Machine-learning estimates, not calculations

At the ML-estimated HSE06 level, the Mg_Si-Ti_C pair in 4H-SiC (remark: shallow levels aren't counted) shows an energy of the -1/-2 transition below the conduction band bottom of 0.7 eV.
At the ML-HSE06 level, the Zn_W-V_S pair in bulk 2H-WS2 (remark: shallow levels aren't counted) shows a charge transition level (-1/-2) below the conduction band minimum of 0.47 eV.
According to estimated HSE06, a niobium atom occupying an aluminum site beside potassium replacing an aluminum atom in θ-Al2O3 (remark: shallow levels aren't counted) has a transition level below conduction band (+2/+1) of 5.74 eV.
At the surrogate HSE06 level, a complex of a boron atom occupying a hafnium site and nitrogen in place of one oxygen atom in HfZrO4 [Pc] (an ordered alloy) (remark: shallow levels aren't counted) shows a E_C − ε(+3/+2) of 3.58 eV.
At the ML-predicted HSE06 level, the nearest-neighbour configuration of Br substituting for O and B occupying one Ga site in crystalline InGaZnO4, with Ga and Zn ordered in rows (remark: shallow levels aren't counted) shows a depth of the +3/+1 level below the CBM of 2.69 eV.
At the ML-HSE06 level, the As-on-Al substitution and Hf occupying one Al site side by side in rhombohedral LaAlO3 (remark: shallow levels aren't counted) shows a CBM-referenced depth of ε(+1/-1) of 0.76 eV.
At the ML-HSE06 level, the N_O-P_O pair in monoclinic ZrO2 [P21/c] (remark: shallow levels aren't counted) shows a +8/+6 thermodynamic level below the CBM of 4.61 eV.
According to surrogate HSE06, the nearest-neighbour pair of the Al-on-B substitution and the Ti_B substitutional defect in bulk hexagonal BN (remark: shallow levels aren't counted) has a ε(-1/-2) measured down from the conduction band edge of 0.21 eV.
According to ML-estimated HSE06, a vacant Mo site beside Hf at a Mo site in 2H-MoS2 (remark: shallow levels aren't counted) has a distance of the -1/-2 level below the conduction band of 0.86 eV.
At the surrogate HSE06 level, one Be atom in place of a host Si atom next to H occupying one Si site in silicon (remark: shallow levels aren't counted) shows a transition level below conduction band (-1/-2) of 0.88 eV.
According to surrogate HSE06, Ba on the Sc sublattice in the first coordination shell of Zn substituting for Sc in bixbyite Sc2O3 (remark: shallow levels aren't counted) has a E_C − ε(+1/0) of 4.92 eV.
At the surrogate HSE06 level, the W_In substitutional defect as a nearest neighbour of one N atom in place of a host P atom in zinc-blende InP [F-43m] (remark: shallow levels aren't counted) shows a E_C − ε(+1/0) of 0.15 eV.
At the ML-predicted HSE06 level, one Si atom in place of a host Ge atom in the first coordination shell of the Be-on-Ge substitution in quartz-type GeO2 (remark: shallow levels aren't counted) shows a depth of the -1/-2 level below the CBM of 2.56 eV.
According to ML-predicted HSE06, one As atom in place of a host Si atom in the first coordination shell of an extra Si atom between lattice sites in α-quartz SiO2 (remark: shallow levels aren't counted) has a charge transition level (-1/-2) below the conduction band minimum of 0.22 eV.
At the ML-HSE06 level, an Y atom occupying a Hf site next to a K atom at an interstitial site in monoclinic HfO2 (remark: shallow levels aren't counted) shows a +1/0 thermodynamic level below the CBM of 5.39 eV.
According to estimated HSE06, a nearest-neighbor pair of a Zr_Ti substitution and Zn substituting for Sr in tetragonal SrTiO3 (remark: shallow levels aren't counted) has a CBM-referenced depth of ε(+1/0) of 2.98 eV.
At the ML-predicted HSE06 level, substitutional Ga on the Be sublattice next to K replacing a Be atom in wurtzite BeO (remark: shallow levels aren't counted) shows a transition level below conduction band (-2/-4) of 0.17 eV.